Machine-learning estimates, not calculations

| formula | functional | remark | work of separation [J/m²] |
|---|---|---|---|
| α-Co2Si(100) on monoclinic TaON(100) | ML-estimated r2SCAN+rVV10 | this method failed a lab check: work of separation | 1.8 |
| Cmmm Nb5B6(010) on Fd-3m LaNi2(100) | ML-estimated r2SCAN+rVV10 | - | 3.64 |
| Ir(001) on top of Ta2C(01−11) | ML-estimated r2SCAN+rVV10 | this method has passed no lab check, and failed one on pairs that react | 5.4 |
| cubic Nb3Sn(100) on TaN(11-20) [P-6m2] | ML-estimated r2SCAN+rVV10 | - | 4.61 |
| orthorhombic Cu3Sn(001) on orthorhombic BaMgF4(010) | ML-estimated r2SCAN+rVV10 | this method failed a lab check: work of separation | 0.31 |
| Fd-3m LiZn(111) on Fm-3m Cu(111) | ML-estimated r2SCAN+rVV10 | - | 2.12 |
| α-W(100) on tetragonal RbAlF4(111) | ML-estimated r2SCAN+rVV10 | this method failed a lab check: work of separation | 0.91 |
| cubic LaNi2(100) on tetragonal Ta2Se(001) | ML-estimated r2SCAN+rVV10 | - | 1.25 |
| trigonal Sb2Te(0001) on cubic BeSe(111)A | ML-estimated r2SCAN+rVV10 | this method failed a lab check: work of separation | 0.29 |
| trigonal Ti2O(10-10) on orthorhombic RbO(011) | ML-estimated r2SCAN+rVV10 | this method failed a lab check: work of separation | 0.54 |
| RuAl(110) on top of α-cristobalite-type SiO2(111) | ML-estimated r2SCAN+rVV10 | this method failed a lab check: a work of adhesion's change between two substrates | 0.98 |
| cubic YPt3(100) on cubic SrZrO3(110) | ML-estimated r2SCAN+rVV10 | this method failed a lab check: work of separation | 1.52 |
| Fm-3m Pt(100) on Im-3m Nb(100) | ML-estimated r2SCAN+rVV10 | - | 5.63 |
| trigonal Sb2Te(0001) on CrSi2-type TaGe2(0001) | ML-estimated r2SCAN+rVV10 | - | 1.13 |
| Fm-3m Ni(111) on P-3m1 CaMg2As2(10-11) | ML-estimated r2SCAN+rVV10 | this method failed a lab check: work of separation | 1.53 |
| Fm-3m BaS(100) on Fm-3m PbSe(110) | ML-estimated r2SCAN+rVV10 | - | 0.47 |